Machine-learning estimates, not calculations

Q: What does ML-predicted r²SCAN+rVV10 give for a Ni3Ge (100)/Nb (110) junction?
A: The work of separation (WoS) is 5.13 J/m².